Learned estimates of DFT results for known or invented materials (not first-principles results):

Compound	Symmetry	Case	Functional	Remark	Result
Al2O3 covered by Bi3Ni	-	-	ML-r²SCAN	a learned potential made the glass; this method failed a lab check	effective work function 4.34 eV
amorphous Co43Ta20B37	-	-	ML-r²SCAN	a learned potential made the glass	energy of formation -0.18 eV/atom
MnAlCuRh12W	P4/mmm, no. 123	-	ML-r²SCAN+rVV10	-	K0 255 GPa
ZnV2O6	C2/m	interstitial H, in the growth that favours it most	ML-r²SCAN with HSE06 band edges	further charges may be stable	formation energy (EF = Eg/2) -0.19 eV
Zn2ZrO4	P4322, no. 95	Zn vacancy hopping, ion charge: 2, path: the easiest	ML-r²SCAN on a learned potential's paths	-	diffusion barrier 0.28 eV
Gd4N2S3	Pnnm, no. 58	-	ML-HSE06	-	ε∞ 6.01
Co3Zn2Ga4W2 (10-12)	P-3m1, no. 164	-	ML-RPBE	-	H adsorption energy (RPBE) -0.51 eV
Ta2B on InGaP2(001)	-	-	ML-r²SCAN	-	areal energy density of the interface 0.75 J/m²
amorphous Hf64Al26Sr10 oxynitride with 22% N	-	-	ML-r²SCAN+rVV10	a learned potential made the glass	E-modulus 140 GPa
AgVO3·H2O	Pnma, no. 62	W incorporated on the vanadium sublattice (W_{V})	ML-r²SCAN+rVV10 with HSE06 band edges	further charges may be stable	transition level ε(+/0) measured from the VBM 2.36 eV
orthorhombic YGe (010) contact to cubic SrS (100)	-	-	ML-r²SCAN+rVV10 with HSE06 band edges	this method failed a lab check	Schottky barrier Φn 0.30 eV
ZrAsTe	P4/nmm	-	ML-r²SCAN	-	shear modulus 25.6 GPa
Ti3NiZn2 (01-11)	P-3m1, no. 164	-	ML-r²SCAN+rVV10	-	E_surf 2.21 J/m²
cubic YSe (100) contact to orthorhombic AlGaN2 (010) [wurtzite (10-10)], coincidence cell 2	-	-	ML-r²SCAN+rVV10 with HSE06 band edges	this method failed a lab check	Schottky barrier Φn 1.70 eV
HgN3 (100)	P21/c, no. 14	-	ML-r²SCAN+rVV10	-	ionization energy 6.27 eV
chalcopyrite AgAlTe2 (103) covered by orthorhombic Cr3C2 (001)	-	-	ML-r²SCAN+rVV10	this method failed a lab check	ideal work of separation (W_sep) 2.05 J/m²
In(101) on LiTaO3(10−10) (lithium niobate structure)	-	-	ML-r²SCAN+rVV10 with HSE06 band edges	-	Schottky barrier Φn 1.00 eV
Al3GeSb3Pt2O18	P-31c, no. 163	-	ML-r²SCAN+U	without LO-TO splitting	ω_max(Γ) 818 cm^-1
TiNi3 deposited on InGaAs2 (001)	-	-	ML-r²SCAN	-	areal energy density of the interface 1.13 J/m²
orthorhombic PtGe (001) contact to orthorhombic BaH2 (100)	-	-	ML-r²SCAN+rVV10 with HSE06 band edges	this method failed a lab check	Schottky barrier Φn 1.66 eV
Nd14Cu2P6S7	R-3m	-	ML-r²SCAN	-	ħω_p 2.92 eV
NbPtAs2	Pnma, no. 62	-	ML-r²SCAN	-	formation energy from the elements -0.54 eV/atom
cubic Nb3Ge (110) contact to hexagonal BaAgP (10-10)	-	-	ML-r²SCAN+rVV10 with HSE06 band edges	this method failed a lab check	Schottky barrier Φn 0.55 eV
BaSr2Co3Bi6S15	I4/mcm	-	ML-r²SCAN	-	average electron effective mass 1.28 m0
RaSr2Tc2O7	I4/mmm, no. 139	-	ML-HSE06	-	estimated energy gap 2.86 eV
AlGaAs2/La0.8Al0.2O1.5 interface	-	-	ML-r²SCAN with hybrid band edges	a learned potential made the glass; this method failed a lab check	conduction band offset Ec(La0.8Al0.2O1.5) − Ec(AlGaAs2) 1.48 eV
MnSn9Sb3Pt36Rh4	P-3m1	-	ML-r²SCAN	-	K0 206 GPa
Y2Zn2Se5	P3	-	ML-HSE06	-	estimated energy gap 2.19 eV
Dy3La2Ga3O12	Ia-3d, no. 230	-	ML-HSE06	4f levels left out	estimated energy gap 4.85 eV
IrGa	Pm-3m, no. 221	interchange of one Ga atom and one Ir atom, charge: 0	ML-r²SCAN	-	formation energy of a pair of neighbouring anti-site defects 2.40 eV
Hf	P6/mmm, no. 191	isolated Sn impurity	ML-r²SCAN	-	ΔH_sol (elemental solute reference) -0.74 eV
Sr3Ga3N5	C2/c, no. 15	Li incorporated on the Sr sublattice (Li_{Sr})	ML-DD-RSH-CAM	further charges may be stable	acceptor ionization energy (0/-) 0.55 eV